Note: every value here is a machine-learned estimate of the named method's result; none was calculated or measured. Some random noise has been added.

The relaxed work of adhesion that surrogate r2SCAN+rVV10 assigns to the Cd(0001)/YF3(010) (β-YF3 structure) interface with a sheet density of 1.1e15 Mg atoms per cm² (remark: this method failed a lab check: a work of adhesion's change between two substrates) is 0.5 J/m2.
Surrogate r2SCAN | a layer of Ru(0001) on a substrate of rock salt-type MgO(110) with 7.2 atoms of O per square nanometre sandwiched between them (remark: not checked against measurements) | relaxed work of separation | 0.9 J/m²
The work of separation (relaxed separated slabs minus the joined interface, per unit area, with the impurity on its preferred side) obtained with surrogate r2SCAN+rVV10 for the Pd(001)/Y2O3(110) (bixbyite structure) boundary decorated with C impurities at 1.0e15 cm⁻² (remark: this method failed a lab check: a work of adhesion's change between two substrates) is 1.7 J/m².
The surrogate r2SCAN result for the interfacial work of separation (both surfaces relaxed, impurity retained by the one that binds it more strongly) of an overlayer of In(101) on SiO2(101) (α-cristobalite structure) with Zr at 0.56 monolayer coverage at the buried interface (remark: not checked against measurements) is 0.20 J/m².
